# Predictions of a model fitted to DFT for possibly hypothetical materials (not simulated directly)

According to ML-hybrid DFT (HSE06), YNbF6 (yttrium niobium fluoride) (space group No. 19) has a high-frequency dielectric constant ε_∞ of 2.3.
At the ML-DFT (r2SCAN) level, La3Ni4Si4 (lanthanum nickel silicide) (space group No. 71) shows a formation energy per atom of -0.7 eV/atom.
At the ML model of a learned potential level, Si0.49La0.41Sc0.1O1.75 glass shows a ρ of 4.3 g/cm^3.
At the ML model of a learned potential level, silicon magnesium scandium oxynitride glass (Mg/(Si+Mg+Sc) = 0.08, Sc/(Si+Mg+Sc) = 0.05, N/(N+O) = 0.18) shows a ρ of 2.5 g/cm^3.
At the ML-DFT (r2SCAN) level, the (11-20) surface plane of TaMo2C2 (tantalum molybdenum carbide) (space group No. 185) shows a surface energy σ of 2.7 J m⁻².
According to ML-r2SCAN+rVV10 with HSE06 band edges, Cu(111) on top of MgF2(101) has an n-type barrier height of 3.4 eV.
According to an ML model of a dielectric-dependent hybrid + SOC, the β-Ga0.75Al1.25O3/β-Ga0.5Al1.5O3 interface (substrate: β-AlGaO3(−201)) (remark: this method failed a lab check) has a VBO (β-Al1.25Ga0.75O3 relative to β-Al1.5Ga0.5O3) of 0.1 eV.
According to ML-HSE06 + SOC, In0.0625Al0.375Ga0.5625N/Al0.875Ga0.125N on GaN(10−10) (remark: this method failed a lab check) has a CBO (Al0.875Ga0.125N relative to In0.0625Al0.375Ga0.5625N) of 0.8 eV.
According to ML-r2SCAN+rVV10 with HSE06 band edges, CaSe(100) on Cu2ZnGeSe4(001) has a VBO (CaSe relative to Cu2ZnGeSe4) of -0.7 eV.
At the ML-r2SCAN+rVV10 level, Ga3Sc2Cu3P2S6 (space group No. 121) shows a bulk modulus B of 83 GPa.
According to ML-hybrid DFT (HSE06), the (100) surface plane of AgPdAuF6 (silver palladium gold fluoride) (space group No. 102) (from the bulk band edges) has an ionisation energy of 8.0 eV.
According to ML-r2SCAN with HSE06 band edges, the point defect V_Ba in barium zinc tungstate (space group No. 225) (in the growth that favours it most) (remark: further charges may be stable) has an E_form (E_F at midgap) of 1.7 eV.